| formula | symmetry | functional | remark | estimated band gap [eV] |
|---|---|---|---|---|
| KRb3Ba8V4O20 | No. 140 | ML-HSE | - | 3.63 |
| Ho2InO4Br | No. 63 | ML-HSE | 4f levels left out | 4.46 |
| lithium calcium nickel oxide Li2Ca3NiO6 | No. 12 | ML-HSE | - | 2.89 |
| BaMgSb4Te4Se4 | No. 2 | ML-GW (G0W0 from r2SCAN) | - | 1.24 |